Properties predicted by machine learning for real and hypothetical materials

With ML-DFT (r2SCAN), we obtain for K3Ga2P3O12 (P-1) a hole DOS mass mdh of 12 m₀.
With ML-r2SCAN+rVV10, we obtain for ScSCl (Pmmn) a hole DOS mass mdh of 1.3 m₀.
With ML-r2SCAN+U, we obtain for Re4MgLa3O12 (P1) a hole DOS mass mdh of 5 m₀.
Calculations on CuCaCsH4 (P21/m) with ML-DFT (r2SCAN) yield a hole DOS mass mdh of 5 m₀.
Calculations on In4Na15As6Br30Cl15 (P-1) with ML-r2SCAN+rVV10 yield a hole DOS mass mdh of 6 m₀.
With ML-DFT (r2SCAN), we obtain for OsBaF6 (R-3m) a hole DOS mass mdh of 19 m₀.
With ML-r2SCAN+rVV10, we obtain for CeCsK2Cl6 (P-1) a hole DOS mass mdh of 22 m₀.
Calculations on MgCu2F6 (Pnnm) with ML-DFT (r2SCAN) yield a hole DOS mass mdh of 17 m₀.